Note: every value here is a machine-learned estimate of the named method's result; none was calculated or measured. Some random noise has been added.

For Ag_Al-Sn_Al in rhombohedral perovskite LaAlO3, the binding energy (positive if they attract) (between neutral defects) at the ML-predicted HSE06 level of theory is 3.9 eV.
Question: For a single tungsten interstitial where BaGe (relaxed from COD 2311050) meets Si(111) (remark: an idealized interface), what is the interface segregation energy (lowest-energy interface site minus semiconductor bulk site) in ML-predicted r2SCAN? Answer: about -0.45 eV.
Based on ML-predicted HSE06, the pair stabilization energy (energy saved by combining two neutral defects into a neutral complex) for the nearest-neighbour configuration of palladium occupying one Te site and the zinc adatom in single-layer MoTe2 is estimated at 1.8 eV.
At the ML-predicted r2SCAN level, the segregation energy for the Cr3Si (A15)/SiGe(100) heterointerface hosting arsenic at a site normally held by Si (remark: an idealized interface) is -0.87 eV.
With the ML-predicted r2SCAN functional, the segregation energy (energy change on moving the dopant from inside the semiconductor to its most stable interface site) for the PtGe (MnP type)/Si(100) interface with interstitial chlorine (remark: an idealized interface) works out to about -1.6 eV.
Here the dopant segregation energy (best interface site relative to the semiconductor interior, negative if the interface is preferred) for one arsenic atom in place of a host Si atom at the interface that Si(110) forms with PtAl2 (remark: an idealized interface) is given by ML-predicted r2SCAN as about -0.80 eV.
The ML-predicted r2SCAN data give the interfacial dopant segregation energy for an interface between Mo3Si (A15) and Ge(111) containing interstitial sulfur (remark: an idealized interface) as -1.83 eV.
For a system consisting of a substitutional La dopant next to a substitutional Te dopant in diamond-cubic germanium, the ML-predicted HSE06 E_bind (energy cost of separating the pair) for neutral pair from neutral constituents is 2.5 eV.
With exchange and correlation described by ML-predicted HSE06, the interstitial-to-cluster binding energy for one tungsten atom in an interstitial position held at the N3V cluster in diamond-cubic Ge (Fd-3m) (remark: all defects neutral) is about 4.5 eV.
We report the ML-predicted r2SCAN work of separation (relaxed separated slabs minus the joined interface, per unit area, with the impurity on its preferred side) for an interface holding 6.8e14 atoms/cm² of phosphorus between Al(001) and ZrO2(100) (polar orthorhombic hafnia structure) (remark: not checked against measurements) as about 0.40 J/m².
At the ML-predicted HSE06 level, the pairing energy (> 0 is attractive) for neutral pair from neutral constituents for a vacancy on the B sublattice next to a Ni-on-B substitution in h-boron nitride (P63/mmc) is 3.5 eV.
The table lists the ML-predicted r2SCAN segregation energy (final minus initial energy as the dopant leaves the semiconductor interior for the best interface site) for substitutional sulfur on the Si site sitting between the Hf2Si film and the SiGe(100) surface (remark: an idealized interface) as about -3.28 eV.
With ML-predicted r2SCAN, the relaxed separation energy per unit area for an overlayer of Cu(111) on LaGaO3(100) (orthorhombic perovskite structure) with 4.7 atoms/nm² of magnesium at the buried interface (remark: not checked against measurements) is 1.4 J/m².
When a pair made of an interstitial zirconium atom and a niobium atom occupying a calcium lattice site in cubic CaF2 is treated with ML-predicted HSE06, the complex binding energy (isolated defects minus complex) for neutral pair from neutral constituents is about 0.8 eV.
In the case of the interface between Fe(110) and BaO-terminated BaSnO3(001) (cubic perovskite structure) containing an amount of zirconium equivalent to 3/4 ML (remark: this method failed a lab check: a work of adhesion's change between two substrates), the relaxed work of separation (cost per unit area of detaching the film, with the impurity on the more favourable face) from ML-predicted r2SCAN+rVV10 is 1.7 J/m².
The ML-predicted r2SCAN number for the separation energy per unit area (after relaxation, impurity kept on the side that minimizes the energy) of Au(111) bonded to TaSi2(11-21) (C40 structure) with a sheet density of 5.2e14 carbon atoms per cm² in between (remark: not checked against measurements) is 1.6 J/m².
Within ML-predicted r2SCAN, the interfacial dopant segregation energy for boron at a site normally held by Ge at the TiGe2/Ge(111) interface (remark: an idealized interface) comes to -0.29 eV.
Estimated association energy (neutral defects, isolated defects minus complex) for Cr on Sn's site next to Sb on O's site in rutile SnO2 (P42/mnm) (ML-predicted HSE06): 1.30 eV.
